Values estimated by a neural network (not first-principles results).

Q: What does ML-r²SCAN+U give for BaSc4MnCdP4O20 (P21/c) (remark: without LO-TO splitting)?
A: The highest zone-center phonon is 1131 cm-1.

Q: What does ML-HSEsol give for K2HgSnSe4 (Cm) (remark: without LO-TO splitting)?
A: The highest zone-center phonon is 267 cm-1.

Task: estimate the ML-r²SCAN+rVV10 result for Hf4H6MnN6O3 (Cmmm) (remark: without LO-TO splitting).
Answer: highest zone-center phonon 3631 cm-1

Task: estimate the ML-r²SCAN result for zinc orthotitanate (Fd-3m) (remark: without LO-TO splitting).
Answer: highest zone-center phonon 771 cm-1

Task: estimate the ML-r²SCAN result for BaCd2As2 (P-3m1) (remark: without LO-TO splitting).
Answer: highest zone-center phonon 163 cm-1

Q: What does ML-r²SCAN+U give for InSnVO6 (P-1) (remark: without LO-TO splitting)?
A: The highest zone-center phonon is 818 cm-1.

Q: What does ML-r²SCAN give for SrBi2O6 (Imma) (remark: without LO-TO splitting)?
A: The highest zone-center phonon is 644 cm-1.

Q: What does ML-r²SCAN+U give for NdV(PO4)2 (C2) (remark: without LO-TO splitting)?
A: The highest zone-center phonon is 1149 cm-1.

Task: estimate the ML-r²SCAN result for Cs4C2S6 (C2/m) (remark: without LO-TO splitting).
Answer: highest zone-center phonon 971 cm-1

Task: estimate the ML-r²SCAN+U result for Ca3Mo2Ti3O12 (Ia-3d) (remark: without LO-TO splitting).
Answer: highest zone-center phonon 826 cm-1

Q: What does ML-r²SCAN+rVV10 give for CsCuNpS3 (Cmcm) (remark: without LO-TO splitting)?
A: The highest zone-center phonon is 322 cm-1.

Task: estimate the ML-r²SCAN+rVV10 result for Cs6CdS4 (P63mc) (remark: without LO-TO splitting).
Answer: highest zone-center phonon 235 cm-1